At the ML-r²SCAN level, Au4Mg2Zn in C2/m shows an imaginary part of the interband dielectric function at 0.5 eV of 76.
At the ML-r²SCAN, against HSE06's band edges level, N on O's site in K2PbO2 in P-1 shows an ionisation energy of the defect's deepest level with respect to the closer band edge of 1.15 eV.
According to ML-r²SCAN, Ni4Zn5 in P-3m1 has a ΘD of 366 K.
According to ML-r²SCAN+rVV10, Ba21La3NbRh7 in P-3 has an rms electron group velocity at EF of 2.04 ×10⁵ m/s.